Machine-learning estimates, not calculations

α-ThSiO₄(110) deposited on wurtz-stannite Cu₂ZnSiS₄(110) was studied in ML-predicted r²SCAN+rVV10, where its work of separation equals 0.68 J m-2. tetragonal BaMoO₄(001) deposited on zinc-blende BeTe(110) was studied in ML-predicted r²SCAN+rVV10, where its work of separation equals 0.63 J m-2. Within ML-predicted r²SCAN+rVV10, orthorhombic NiSi(001) deposited on cubic ZnSe₂(100) (remark: this method failed a lab check: work of separation) is found to have a work of separation of 1.43 J m-2. hexagonal Y₅Ge₃(10-10) deposited on monoclinic NbSe₃(001) was studied in ML-predicted r²SCAN+rVV10, where its work of separation equals 2.35 J m-2. Within ML-predicted r²SCAN+rVV10, WC-type MoP(10-10) deposited on rhombohedral LiRhO₂(0001) (remark: this method failed a lab check: work of separation) is found to have a work of separation of 0.77 J m-2. Within ML-predicted r²SCAN+rVV10, rhombohedral TlBiS₂(01-12) deposited on monoclinic Ba₂Bi₂O₅(100) is found to have a work of separation of 0.75 J m-2. Within ML-predicted r²SCAN+rVV10, cubic MgPd(110) deposited on hexagonal ZrNi₃(10-11) is found to have a work of separation of 3.28 J m-2. Within ML-predicted r²SCAN+rVV10, C2/c CaGa4O7(110) on R-3m KLaO2(10-14) is found to have a work of separation of 1.67 J m-2. I4/mmm WSi2(110) on Cmcm ZrSi(010) was studied in ML-predicted r²SCAN+rVV10, where its work of separation equals 3.35 J m-2. orthorhombic Ir₃Si₄(100) deposited on orthorhombic Ti₉Se₂(100) was studied in ML-predicted r²SCAN+rVV10, where its work of separation equals 4.52 J m-2. hexagonal NbSi₂(10-10) deposited on orthorhombic RuGa₂(111) was studied in ML-predicted r²SCAN+rVV10 (remark: this method failed a lab check: work of separation), where its work of separation equals 3 J m-2. Within ML-predicted r²SCAN+rVV10, perovskite Ti₃AlC(110) deposited on fcc Ag(110) is found to have a work of separation of 3.88 J m-2.